Properties predicted by machine learning for known or invented materials.

Q: What does ML-r2SCAN give for MgLa2O4 (C2221) (at 300 K)?
A: The isotopically pure lattice thermal conductivity is 2.6 W/(m K).

Q: What does ML-r2SCAN+U give for Na4Nb3V3Sb2S8O8 (P1)?
A: The formation energy is -1.8 eV/atom.

Q: What does ML-r2SCAN+rVV10 give for ZrBaMgOxNy glass (Zr:Ba:Mg = 81:14:5, O:N = 80:20) (remark: a learned potential made the glass)?
A: The formation energy is -3.2 eV/atom.

Q: What does ML-r2SCAN+rVV10 give for a Cu2Na2GeS4(010) slab (Ibam)?
A: The ionization potential is 4.4 eV.

Task: estimate the ML-r2SCAN result for Ir3Ag on amorphous HfO2 with 4.5 O/nm² between them (remark: a learned potential made the glass).
Answer: unrelaxed work of separation 2.3 J/m²

Task: estimate the ML model of a learned potential result for amorphous Sb54Al46 oxynitride with 21% N.
Answer: density 4.4 g/cm³

Q: What does ML-r2SCAN with HSE06 band edges give for the HfPd3/AlP(001) interface (remark: this method failed a lab check)?
A: The electron barrier is 0.7 eV.

Task: estimate the ML-r2SCAN+rVV10 result for MgIn3SnP5 (P21).
Answer: shear modulus 31 GPa